A fitted model's guesses for materials that may not exist (not simulated directly):

Calculations on Im-3m W(110) on R-3c IrF3(0001) with ML-r2SCAN+rVV10 with HSE06 band edges (remark: this method failed a lab check) yield a Schottky barrier Φ$_{n}$ of 1.9 eV.